Neither calculated nor measured, every value below is a machine-learned model's estimate of what the named method would find. Some random noise has been added.

The estimated r2SCAN+rVV10 number for the film-substrate work of separation (including relaxation, with the impurity remaining on the surface where it is more stable) of the Cu(111)/B-ended ZrB2(0001) (aluminium diboride structure) boundary decorated with 0.17 ML of O (remark: this method has passed no lab check, and failed one on pairs that react) is 3.0 J/m².
The short answer is that the estimated r2SCAN segregation energy per atom (most stable interface position minus a position inside the semiconductor) for a substitutional N atom at the interface of ScSn2 on Si(110) (remark: an idealized interface) is -2.09 eV.
With the estimated HSE06 functional, the binding energy (energy released when two neutral defects form a neutral pair) for the nearest-neighbour configuration of substitutional Ta on the Ti site and S at a site normally held by O in TiO2 (I41/amd) works out to -0.3 eV.
For CeO2 with the Be_Ce substitutional defect sitting right next to an extra Sc atom between lattice sites, the binding energy (neutral pair relative to its separate neutral parts, positive if bound) at the estimated HSE06 level of theory is 5.83 eV.
For the Zr_i defect taken up by a vacancy on the O sublattice in SnO2, the estimated HSE06 neutral complex binding energy is 0.4 eV.
The table lists the estimated r2SCAN+rVV10 relaxed separation work (lower of the values for leaving the impurity on the film or on the substrate) for the Ga(010)/SiC(11-20) (4H structure) junction incorporating N at a coverage of 1.50 ML (remark: this method failed its lab check) as 2.5 J/m².
The estimated HSE06 prediction for the pair stabilization energy (energy saved by combining two neutral defects into a neutral complex) of a complex of the Ti vacancy and Ti at an interstitial site at nearest-neighbour separation in rutile TiO2 is 8.6 eV.
With exchange and correlation described by estimated r2SCAN, the bulk-to-interface transfer energy (dopant energy at the best interface site minus that in the semiconductor) for S on the Si sublattice at the interface of Si(001) with an overlayer of RhSi (FeSi type) (remark: an idealized interface) is -1.8 eV.
With estimated r2SCAN, the impurity-modified work of separation for the K(110)/Ni2Si(100) (Co2Si structure) stack with B at 10.1 atoms per nm² between the layers (remark: not checked against measurements) is 1.31 J/m².
For an interface between Sc and Ge(001) containing an extra N atom between lattice sites (remark: an idealized interface), the bulk-to-interface segregation energy expected from estimated r2SCAN is -3.1 eV.
Modelling an interstitial Cu atom held at a complex of one vacancy and two Zn on adjoining lattice sites in silicon with estimated HSE06, one finds that the attachment energy (one extra neutral interstitial joining a neutral cluster, positive if bound) is 2.3 eV.
Estimated HSE06 | the first-neighbour pair formed by an extra vanadium atom between lattice sites and a single N interstitial in bulk hexagonal BN | pair binding energy (energy of the isolated neutral defects minus that of the neutral pair) | 3.5 eV
Density functional theory with estimated r2SCAN puts the bulk-to-interface transfer energy (dopant energy at the best interface site minus that in the semiconductor) for the Ag interstitial at the buried interface of NiB-covered Si(001) (remark: an idealized interface) at -2.3 eV.
Result for one Fe atom in place of a host Ge atom in the first coordination shell of C on the Ge sublattice in SiGe, estimated HSE06 level, neutral-pair binding energy (positive when the pair is more stable than its separate neutral parts): about 0.02 eV.
For the Au(111)/MoN-ended MoN(11-20) (δ-MoN structure) boundary decorated with a sheet density of 5.4e14 H atoms per cm² (remark: not checked against measurements), the work of separation after relaxation at the estimated r2SCAN level of theory is about 1.09 J/m2.
Question: For the Cu-on-Si substitution directly beside an interstitial Zr atom in silicon, what is the pairing energy (isolated neutral defects minus neutral pair, positive if bound) in estimated HSE06? Answer: 2.6 eV.
We report the estimated HSE06 pair binding energy for Al at a site normally held by Si as a nearest neighbour of Au at an interstitial site in β-Si3N4 (remark: all defects neutral) as 1.8 eV.
For a system consisting of a single vanadium interstitial attached to a vacancy whose nearest neighbours include four Zn in germanium, the estimated HSE06 neutral-interstitial binding energy is 2.31 eV.
